Machine-learning estimates, not calculations

{"compound": "baddeleyite-type hafnium dioxide", "system": "K in an interstitial position complexed with an As dopant on an O site", "method": "ML-HSE", "remark": "shallow levels aren't counted", "(0/2-) thermodynamic transition level above the valence band edge [eV]": 5.58}
{"compound": "monoclinic ZrO2", "space_group": "P21/c", "system": "W on Zr's site next to interstitial N", "method": "surrogate HSE", "remark": "shallow levels aren't counted", "(+/0) thermodynamic transition level above the valence band edge [eV]": 2.95}
{"compound": "α-Al2O3", "space_group": "R-3c", "system": "F on O's site next to interstitial O", "method": "surrogate HSE", "remark": "shallow levels aren't counted", "(2+/+) thermodynamic transition level above the valence band edge [eV]": 0.74}
{"compound": "wurtzite aluminium nitride", "space_group": "No. 186", "system": "Mg dopant on an Al site complexed with an As dopant on a N site", "method": "ML-HSE", "remark": "shallow levels aren't counted", "(3+/2+) thermodynamic transition level above the valence band edge [eV]": 0.66}
{"compound": "beta-Ga2O3", "space_group": "C2/m", "system": "B on Ga's site next to Hf on Ga's site", "method": "ML-HSE", "remark": "shallow levels aren't counted", "(2+/+) thermodynamic transition level above the valence band edge [eV]": 0.28}